Formula, Symmetry, Theory, Remark, Highest zone-center phonon [cm-1]
AlTiCa₂O₆, #14, ML-r²SCAN, without LO-TO splitting, 752
Y₅Co₂, #147, ML-r²SCAN, without LO-TO splitting, 186
Ag₂TeSe₄, #55, ML-r2SCAN+rVV10, without LO-TO splitting, 208
AuSe₂, #1, ML-r2SCAN+rVV10, without LO-TO splitting, 245
FeCoSe₂, #115, ML-r2SCAN+rVV10, without LO-TO splitting, 266
SrVMoO6, P1, ML-r2SCAN+U, without LO-TO splitting, 840
AgHoTe₂, #19, ML-r²SCAN, without LO-TO splitting, 158
RuSrO₄, #88, ML-r²SCAN, without LO-TO splitting, 833